ML estimates for real and hypothetical materials (not simulated directly):

Formula  Space group  Method  Estimated band gap [eV]
Ra2SrCl6  Immm  ML-HSE06  6.4
orthorhombic yttrium indate  -  ML-DD-RSH-CAM  5.4